monolayer BiOBr on Fe(110) / ML-r2SCAN+rVV10 / ideal work of separation (unrelaxed) 0.62 J m⁻²
single-layer h-BN in contact with Bi(01-12) / ML-r2SCAN+rVV10 / ideal work of separation (unrelaxed) 0.27 J m⁻²
single-layer MoSe2 in contact with Pd(100) / ML-r2SCAN+rVV10 / ideal work of separation (unrelaxed) 1.46 J m⁻²
single-layer PbI2 in contact with Ni(100) / ML-r2SCAN+rVV10 / ideal work of separation (unrelaxed) 1.82 J m⁻²
monolayer MoSe2 on Pt3Sn(111) / ML-r2SCAN+rVV10 / ideal work of separation (unrelaxed) 0.92 J m⁻²
monolayer MoTe2 on Re(0001) / ML-r2SCAN+rVV10 / ideal work of separation (unrelaxed) 1.42 J m⁻²
single-layer HfS2 in contact with Ir(111) / ML-r2SCAN+rVV10 / ideal work of separation (unrelaxed) 1.37 J m⁻²
single-layer ZrS3 in contact with Cu(100) / ML-r2SCAN+rVV10 / ideal work of separation (unrelaxed) 2.07 J m⁻²
monolayer InSe on W(111) / ML-r2SCAN+rVV10 / ideal work of separation (unrelaxed) 4.38 J m⁻²
single-layer α-In2Se3 (octahedral In down) in contact with Ir(111) / ML-r2SCAN+rVV10 / ideal work of separation (unrelaxed) 1.65 J m⁻²
monolayer HfSe2 on Ta2Se / ML-r2SCAN+rVV10 / ideal work of separation (unrelaxed) 0.38 J m⁻²
single-layer arsenene in contact with Pt(111) / ML-r2SCAN+rVV10 / ideal work of separation (unrelaxed) 1.91 J m⁻²